Formula	Space group	System	Functional	Remark	Result
I4/mmm Ba2HfS4(001) on P63/m Si3N4(10-10)	-	-	ML-r²SCAN+rVV10 with HSE06 band edges	-	Ev(Ba₂HfS₄) - Ev(Si₃N₄) 0.0 eV
Tb3Pr3Al10O24	Ia-3d	-	ML-r²SCAN, averaged at 300 K, over all directions	-	average effective mass of holes 2.8 m_0
glassy Sb₀.₅₂S₀.₃₂Ag₀.₁₆	-	-	ML-r²SCAN with HSE06's shift	a learned potential made the glass; this method failed a lab check	predicted Tauc gap 0.5 eV
ordered PdTe₀.₅Se₁.₅	P2₁	-	ML-r²SCAN+rVV10	-	ωp 2.4 eV
K4Zn3GaH24Ir4	P63	-	ML-DFT (r2SCAN)	without LO-TO splitting	highest-frequency Γ mode without LO–TO splitting 2379 cm⁻¹
MnPt3	I4/mmm	(112) surface	ML-RPBE	-	E_ads of OH (RPBE) 0.4 eV
monolayer SnS₂ supported on Pb (111)	-	-	ML-r²SCAN+rVV10	-	Wad (unrelaxed) 0.5 J m⁻²
amorphous In9Sb9Se52Te30	-	-	ML-r²SCAN+rVV10	a learned potential made the glass	Young's modulus 20 GPa